# Approximate values from a learned model for known or invented materials (not simulated directly)

formula  symmetry  method  predicted VBM–CBM gap [eV]
CdHg2Se4Sn2Te  Cmc2_1, No. 36  ML-DFT-r2SCAN  0.55